These calculated values have been blurred a little, so none is exact.

Entry for R-3m KPrTe2(0001) on Fm-3m ZrO2(111) (remark: 4f levels left out): approximate r2SCAN+rVV10 with HSE06 band edges conduction band lineup (film measured from the substrate) = 0.9 eV.
Method: approximate PBE0; property: E_bind (> 0 is attractive) for (Al_Ga-O_i) (q = +1) from Al_Ga (q = 0) + O_i (q = +1); structure: the oxygen–aluminum complex (O_i–Al_Ga) in monoclinic gallium oxide; value: about 0.27 eV.
Within approximate r2SCAN+rVV10 with HSE06 band edges, the valence band lineup (film measured from the substrate) for RbErS2(0001) [R-3m] on top of Bi2Se3(0001) [R-3m] (remark: 4f levels left out) comes to 0.70 eV.
Approximate r2SCAN | the Al impurity in Ni at T = 650 K | strongest segregation energy | -0.03 eV
If approximate HSE06 is used for O vacancy in α-quartz GeO2 (P3121), the resulting metastable Ec − ε(2+/+) is 2.56 eV.
If you need the impurity segregation energy from the bulk for the Sb-doped a-Ti0.50(Si,Ge)0.50-on-Si0.5Ge0.5 contact (sample 15, dopant on Ge site 4 in layer 2, 4 neighboring Ge), approximate r2SCAN (VASP, relaxed, spin orbit: False) gives -0.9 eV.
For the arsenic–vacancy pair (V_Ge–As_Ge) in germanium (Ge), the E_bind (> 0 is attractive) for neutral defects expected from approximate HSE06 is about 1.58 eV.
For Zr on Y's site next to a vacancy of Y in cubic Y2O3 (Ia-3) (remark: the host may rearrange around Zr_Y–v_Y(+1)), we find the approximate PBE0 E_bind (> 0 is attractive) for (Zr_Y-V_Y) (q = +1) from Zr_Y (q = +1) + V_Y (q = 0) to be about 0.4 eV.
Evaluating the barrier height ΦBp for Pmmn CuTe(001) on F-43m CdSe(110) (remark: this method failed a lab check: a barrier's change between two metals on one substrate) with approximate r2SCAN+rVV10 with HSE06 band edges gives 1.50 eV.
Checked the approximate HSE06 E_bind (> 0 is attractive) for neutral defects for Si on In's site next to a vacancy of P in zinc-blende InP (F-43m) and got about 0.4 eV.
Going by approximate r2SCAN+rVV10 with HSE06 band edges, the valence band lineup (film measured from the substrate) for Sb2AsS2(20-1) [C2/m] on top of ZnSe(110) [F-43m] should be 1.72 eV.
This section concerns the Zn-for-Al or Zn-for-Ga substitution at the heterointerface of Al0.25Ga0.75N on (0001)-oriented GaN (sheet concentration of 2.85×10¹⁴ atoms/cm²), whose ΔE for solute transfer (bulk GaN → bulk Al0.25Ga0.75N) in approximate HSE06 is 0.0 eV.
Approximate r2SCAN with HSE06 band edges puts the barrier height ΦBp for In2AsP(001) with a La2Sn5 overlayer (remark: this method failed its lab check) at 1.20 eV.
With exchange and correlation described by approximate PBE0, the E_bind (> 0 is attractive) for (Ge_Zr-F_i) (q = 0) from Ge_Zr (q = 0) + F_i (q = 0) for Ge on Zr's site next to interstitial F in monoclinic ZrO2 (P21/c) (remark: Ge_Zr–F_i can rearrange into a lower defect; the host may rearrange around F_i(0); F_i can rearrange into a lower defect) is about 0.5 eV.
